| Compound | Space group | Theory | Result |
|---|---|---|---|
| MgNi2F6 | P-31m | ML-r2SCAN+U | mean sound speed 3.8 km/s |
| AgBa2CrF8 | P21/c | ML-r2SCAN+U shifted to the HSE06 gap | refractive index at 589 nm 1.6 |
| Ba2Hf3Th2Te12 | P1 | ML-r²SCAN | widest phonon gap 3 cm-1 |
| ScRhIrSn | Pmmm | ML-r²SCAN | states at Fermi level with spin-orbit coupling 0.41 per eV per atom |